compound	functional	valence band offset of Na₃AgO₂ with respect to SrZrO₃ [eV]
Na₃AgO₂(011) (Ibam)/SrZrO₃(010) (Pnma) junction, coincidence cell 2	ML-r2SCAN+rVV10 with HSE06 band edges	1.42